ML estimates for possibly hypothetical materials (not first-principles results).

compound; space group; case; functional; swap energy ΔE_swap for two nearby atoms [eV]
TlAu2Na; Cmcm, no. 63; interchange of one Au atom and one Na atom, charge: 0; ML-r2SCAN; 0.8